{"compound": "V3SnC", "space_group": "Cmcm", "method": "ML-DFT (r2SCAN)", "states at the Fermi level [per eV per atom]": 0.54}
{"compound": "Mn3Ga2Sb5Ir5", "space_group": "Cm", "method": "ML-DFT (r2SCAN)", "interband ε2 (0.5 eV)": 42}
{"compound": "MgInSbTe", "space_group": "R3m, rhombohedral", "method": "ML-r2SCAN+rVV10", "magnetic moment [μB/atom]": 0.00}
{"compound": "Zn4TeS3", "space_group": "I-42m, tetragonal", "method": "ML-DFT (r2SCAN)", "transverse sound speed [km/s]": 2.6}